Estimates from a network trained on simulations for materials that may not exist.

| formula | symmetry | theory | result |
|---|---|---|---|
| Mn3SO8 | P1 | ML-r2SCAN+U | elastic constant (C66) 41.5 GPa |
| GaZn6O8 | Fm-3m | ML-r²SCAN | universal anisotropy index 0.161 |
| C30H34Co2N4S8 | P-1 | ML-r2SCAN+rVV10 shifted to the HSE06 gap | Abbe number 11.5 |
| AlHO | R-3m | ML-vdW-DF3-opt2 | estimated least direct gap 4.86 eV |
| Cu8In2Mg5Y2 | P63/mmc | ML-r²SCAN | rms Fermi velocity 5.22 ×10⁵ m/s |
| Ta3NpAs6O24 | R3 | ML-r2SCAN+U | zero point energy 75 meV/atom |
| Sr3Ge7Ag2 | R-3m | ML-r²SCAN | states at Fermi level with spin-orbit coupling 0.287 per eV per atom |
| Ag2SiAsGe4 | P2/m | ML-r2SCAN+rVV10 | reflectance (633 nm) 54.1 % |
| La3Ni3GeMo2 | P4212 | ML-r²SCAN | vibrational free energy (50 K) 24.2 meV/atom |
| C11H14ClN3O2Nb | P-1 | ML-r2SCAN+rVV10 | distance to the next valence band 0.098 eV |
| AlGaNiO4 | Imma | ML-r2SCAN+U shifted to the HSE06 gap | birefringence at 589 nm 0.0123 |
| Ca2LuO3Br | P21/c | ML-r²SCAN | zero point energy 49.3 meV/atom |